Machine-learning estimates, not calculations

With ML-HSE06, we obtain for C on the Ge sublattice and Cl on the Ge sublattice side by side in diamond-cubic Ge (space group Fd-3m) an equilibrium binding energy at mid-gap of 0.92 eV.
Calculations on a nearest-neighbor pair of interstitial F and Mg in place of one C atom in diamond with ML-predicted HSE06 yield a binding energy of the complex formed via Mg_C(+1) + F_i(-1) → Mg_C–F_i(0) of 3.26 eV.
With surrogate HSE06, we obtain for substitutional Sr on the Zn site and one Ta atom in place of a host Zn atom on neighbouring sites in zinc-blende ZnS (space group F-43m) (remark: shallow levels aren't counted) a (0/-1) level measured from the valence band maximum of 3.07 eV.
With estimated HSE06, we obtain for an extra, interstitial O atom beside F in place of one O atom in α-quartz SiO2 (remark: shallow levels aren't counted) a CBM-referenced depth of ε(+1/0) of 6.29 eV.
With estimated HSE06, we obtain for the C_B-Cd_B pair in c-BN (remark: shallow levels aren't counted) a transition level above valence band (0/-2) of 5.53 eV.
Calculations on an extra, interstitial Na atom beside Si substituting for O in HfO2 (space group Pca21) with ML-HSE06 (remark: shallow levels aren't counted) yield a transition level below conduction band (+3/+1) of 3.32 eV.
With estimated HSE06, we obtain for S_Te bound to a nearest-neighbour Te vacancy, q = -2 in CdTe (space group F-43m) (zinc-blende) an energy barrier for diffusion (excluding formation) of 1.85 eV.
With ML-estimated r2SCAN, we obtain for Mg interstitial [+2] in tetragonal ZrO2 a long-range migration barrier of 2.15 eV.